Neural-network predictions for materials that may not exist:

GeS(001) [Pnma] deposited on LaRhO$_{3}$(001) [Pnma]; ML-r2SCAN+rVV10 (remark: this method failed a lab check); work of separation 1.32 J/m^2
BaNbO$_{3}$(100) [Pm$\bar{3}$m] deposited on TiAl$_{3}$(112) [I4/mmm], fit 4; ML-r2SCAN+rVV10 (remark: this method failed a lab check); work of separation 1.99 J/m^2
Pd$_{3}$Te$_{2}$(010) [Cmcm] deposited on MoC(10$\bar{1}$0) [P$\bar{6}$m2]; ML-r2SCAN+rVV10 (remark: this method failed a lab check); work of separation 2.41 J/m^2
TbHg(110) [Pm$\bar{3}$m] deposited on Ti$_{2}$AlN(0001) [P6$_{3}$/mmc]; ML-r2SCAN+rVV10 (remark: this method failed a lab check); work of separation 3.15 J/m^2